Estimated by a model fitted to DFT

compound; space group; system; method; migration barrier [eV]
tetragonal ZrO2; P4_2/nmc; V_Zr-mediated Mg_Zr diffusion, charge state -6; ML-estimated r2SCAN meta-GGA; 2.68
corundum Al2O3; R-3c; Ni_i migration, charge state +1; ML-estimated r2SCAN meta-GGA; 2.09
bixbyite Y2O3; Ia-3; V_O-mediated Si_O diffusion, charge state -2; ML-r2SCAN meta-GGA; 2.72
rutile SnO2; P4_2/mnm; V_O-mediated I_O diffusion, charge state +1; surrogate r2SCAN meta-GGA; 3.03
AlAs; F-43m; Ta migration by the interstitial mechanism, zinc-blende, charge 0; estimated r2SCAN meta-GGA; 1.88
3C-SiC; F-43m; V_C-mediated N_C diffusion, charge state 0; surrogate r2SCAN meta-GGA; 3.82
HfSiO4; I41/amd; Br migration by the vacancy mechanism, zircon-type, on O's site, paired with a vacancy of O, charge +1; ML-estimated r2SCAN meta-GGA; 4.28
wurtzite ZnO; P6_3mc; V_Zn-mediated Lu_Zn diffusion, charge state -1; estimated r2SCAN meta-GGA; 1.36
fluorite-type CaF2; Fm-3m; Si_i migration, charge state +4; surrogate r2SCAN meta-GGA; 2.3
LiTaO3; R3c; S migration by the vacancy mechanism, rhombohedral, on O's site, paired with a vacancy of O, charge +2; ML-r2SCAN meta-GGA; 2.07
bixbyite Sc2O3; Ia-3; V_O-mediated S_O diffusion, charge state +2; surrogate r2SCAN meta-GGA; 2.06
diamond-cubic Ge; Fd-3m; Co_i migration, charge state +2; estimated HSE06 hybrid DFT; 0.45
wurtzite BeO; P6_3mc; V_Be-mediated Ta_Be diffusion, charge state +1; ML-predicted HSE06 hybrid DFT; 2.77
zincblende GaSb; F-43m; W_i migration, charge state +2; estimated r2SCAN meta-GGA; 1.24
α-quartz SiO2; P3_221; V_O-mediated P_O diffusion, charge state -1; ML-predicted HSE06 hybrid DFT; 4.78